Surrogate-model predictions

hexagonal MgTe(10-10)/rhombohedral BaSiF6(10-10) interface by ML-estimated r2SCAN+rVV10 => ideal work of separation (W_sep) 0.4 J m-2
B2 TmTl(111)/CaCu5-type YCo5(11-21) interface by ML-estimated r2SCAN+rVV10 => ideal work of separation (W_sep) 3.1 J m-2